Machine-learning estimates, not calculations

crystal, space group, case, functional, remark, result
α-quartz GeO2, "P3121, no. 152", N(i)-B(Ge) complex, ML-predicted HSE06, shallow levels aren't counted, transition level above valence band (-1/-2) 4.75 eV
θ-Al2O3, "C2/m, no. 12", Li(Al)-C(Al) complex, ML-predicted HSE06, shallow levels aren't counted, transition level above valence band (+2/+1) 0.25 eV
zinc-blende BN, -, F(i)-Si(N) complex, ML-estimated HSE06, shallow levels aren't counted, transition level above valence band (0/-1) 3.39 eV
beta-Si3N4, "P63/m, no. 176", V(N)-Ag(Si) complex, ML-predicted HSE06, shallow levels aren't counted, transition level above valence band (-1/-2) 2.32 eV